# Values estimated by a neural network for possibly hypothetical materials

KLi3ThO4 (P21/m) | ML-r2SCAN | κL (avg., isotopically pure, 300 K, r2SCAN-BTE): 2.7 W/(m K)
Mn3Co2Ru (I222), (011) face | ML-RPBE | sulfur adsorption energy calculated with the RPBE functional: -2.3 eV
Sc4AsTe3 (P-3m1) | ML-r2SCAN+rVV10 | plasma energy: 2.7 eV
C10H13ClN6O3 (P-1) | ML-r2SCAN and r2SCAN+rVV10 | static relative permittivity: 4.3
Cu2CoSiS4 (I-42m), T/K = 300 | ML-r2SCAN | isotopically pure lattice thermal conductivity: 9 W/(m K)
VH2 on a GaN (0001) substrate | ML-r2SCAN | energy per unit interface area: 0.7 J/m²
Zn3TeS2 (Fdd2), W on Te's site | ML-HSE06 (remark: further charges may be stable) | trap level Et − Ev (+/0): 0.9 eV
GeO2 (I-42d), gallium dopant on a germanium site (Ga_{Ge}) | ML-HSE06 (remark: further charges may be stable) | trap level Et − Ev (0/−): 1.6 eV
Y5Sb3 (P4/nmm), neutral Sb vacancy, Sb-rich | ML-r2SCAN | E_f: 4.0 eV
junction between PbGeO3 and AgTaO3, (001) orientation, at the in-plane lattice constant of SrTiO3 | an ML model of a dielectric-dependent hybrid + SOC (remark: this method failed a lab check) | electron barrier from PbGeO3 into AgTaO3: 2.1 eV
Li6VAs17O48 (C2/m), (010) face | ML-r2SCAN | surface energy σ: 0.9 J/m²
K2HfO2(NH2)2 (Fdd2) | ML-r2SCAN (remark: without LO-TO splitting) | highest phonon wavenumber at q = 0 (without LO–TO splitting): 3726 cm-1
ordered Hf1.2Zr1.8O (I-42m) | ML-r2SCAN | elastic shear modulus: 71 GPa
La4Al2Sb3P3Au6 (P3m1) | ML-r2SCAN | elastic shear modulus: 34 GPa
Sr2GeSe4 (Ama2), (010) surface | ML-r2SCAN | surface energy σ: 0.4 J/m²
amorphous Bi92Ge8 oxynitride with 13% N | ML-r2SCAN+rVV10 (remark: a learned potential made the glass) | modulus of elasticity: 44 GPa
amorphous Ga0.92Si0.08 alloy | ML-r2SCAN (remark: a learned potential made the glass; the modulus is about 15% above a fully relaxed glass's) | modulus of elasticity: 69 GPa
RbCdScSe3 (P21/m) | ML-HSE06 | predicted E_gap: 2.5 eV
lanthanum in cobalt at 800 K | ML-r2SCAN | Gibbs energy of GB segregation: -2.0 eV
amorphous Si85Ca15 oxynitride with 53% N | ML-r2SCAN+rVV10 (remark: a learned potential made the glass) | energy of formation: -2.0 eV per atom
amorphous As14Ge6Si80 | ML-r2SCAN+D3 (remark: a learned potential made the glass) | predicted band gap excluding tail states: 1.7 eV
Bi(0001) on MgGa2O4(001) (spinel structure) | ML-r2SCAN+rVV10 (remark: this method failed a lab check) | interface separation energy: 0.4 J/m²
CsKSnSe2O (C2/m) | ML-r2SCAN+rVV10 | effective mass of electrons: 0.4 mₑ
monoclinic ZnWO4 (010) on hexagonal InGaO3 (0001) | ML-r2SCAN+rVV10 with HSE06 band edges | hole barrier from ZnWO4 into InGaO3: -0.2 eV